Ho₃AsSeS (Imm2)
functional: ML-r²SCAN+rVV10
plasma frequency: 5.19 eV

HfRhNiGa (F-43m)
functional: ML-DFT (r2SCAN)
plasma frequency: 2.43 eV